compound & method & remark & CBM of GaSb relative to MgS$_{0.3125}$Te$_{0.6875}$ [eV] \\
\hline
junction between MgS$_{1-x}$Te$_{x}$ (x = 0.6875) and GaSb, pseudomorphic on MgS$_{0.3125}$Te$_{0.6875}$(001) & ML-HSE06 + SOC & this method failed a lab check & -0.64 \\